Estimated by a model fitted to DFT

fcc silver (100) on tetragonal tantalum phosphide (001) by ML-estimated r2SCAN+rVV10 -> separation work 2.97 J/m^2
Pm-3m YZn(110) on I4/mcm W2B(101) by ML-estimated r2SCAN+rVV10 -> separation work 3.56 J/m^2
tetragonal Ta$_2$Ni (211) on trigonal platinum diselenide (0001) by ML-estimated r2SCAN+rVV10 -> separation work 2.15 J/m^2
Y(0001) on MoSi2(110) (molybdenum disilicide structure) by ML-estimated r2SCAN+rVV10 (remark: this method has passed no lab check, and failed one on pairs that react) -> ideal work of separation (W$_{sep}$) 3.08 J/m^2
Pm-3m TiIr3(100) on Fm-3m BaO(100) by ML-estimated r2SCAN+rVV10 (remark: this method failed a lab check: work of separation) -> separation work 2.07 J/m^2
cubic YPd$_3$ (111) on tetragonal tin dioxide (101) by ML-estimated r2SCAN+rVV10 (remark: this method failed a lab check: work of separation) -> separation work 2.31 J/m^2
Cmcm ScGe(111) on I4/mcm Hf2Ge(101) by ML-estimated r2SCAN+rVV10 -> separation work 2.93 J/m^2
orthorhombic SrNbO$_3$ (010) on rhombohedral trinickel diselenide (10$\bar{1}$1) by ML-estimated r2SCAN+rVV10 -> separation work 1.64 J/m^2
hexagonal hafnium diboride (0001) on cubic rubidium fluoride (100) by ML-estimated r2SCAN+rVV10 (remark: this method failed a lab check: work of separation) -> separation work 0.7 J/m^2
R-3m HgIn(10-14) on P42/nmc ZrO2(101) by ML-estimated r2SCAN+rVV10 (remark: this method failed a lab check: work of separation) -> separation work 0.59 J/m^2
fcc rhodium (110) on hexagonal carbon (0001) by ML-estimated r2SCAN+rVV10 -> separation work 1.09 J/m^2
trigonal silicon ditelluride (01$\bar{1}$1) on hexagonal hafnium diboride (10$\bar{1}$1) by ML-estimated r2SCAN+rVV10 -> separation work 1.87 J/m^2
cubic niobium-germanium (100) on hexagonal cadmium (0001) by ML-estimated r2SCAN+rVV10 -> separation work 2.15 J/m^2
rhombohedral Ba$_2$PCl (0001) on cubic zirconia (111) by ML-estimated r2SCAN+rVV10 -> separation work 0.43 J/m^2
Im-3m Nb(100) on Fm-3m Cu(100) by ML-estimated r2SCAN+rVV10 -> separation work 3.25 J/m^2
Pm-3m NdZn(110) on P63/mmc ZrNi3(0001) by ML-estimated r2SCAN+rVV10 -> separation work 2.96 J/m^2